Q: What does ML-r²SCAN give for HoTlGa₂O₅ (space group R3, no. 146)?
A: The effective mass of electrons is 0.90 m_e.

Task: estimate the ML-r2SCAN+U result for MgGaVO₄ (space group Imma, no. 74).
Answer: effective mass of electrons 6.0 m_e

Task: estimate the ML-r2SCAN+rVV10 result for K₂SeBr₆ (space group P3̄1m, no. 162).
Answer: effective mass of electrons 0.87 m_e

Q: What does ML-r²SCAN give for SrMg2F6 (space group Pnma)?
A: The effective mass of electrons is 0.53 m_e.

Q: What does ML-r²SCAN give for La₂GdH₃O₃ (space group Cmcm, no. 63)?
A: The effective mass of electrons is 1.20 m_e.

Task: estimate the ML-r2SCAN+rVV10 result for Sb₂AsBrCl₁₄ (space group P3̄, no. 147).
Answer: effective mass of electrons 1.46 m_e

Task: estimate the ML-r²SCAN result for LuP3O9 (space group Cc).
Answer: effective mass of electrons 0.54 m_e

Task: estimate the ML-r2SCAN+rVV10 result for Sr₂GeSe₄ (space group P2₁/m, no. 11).
Answer: effective mass of electrons 0.60 m_e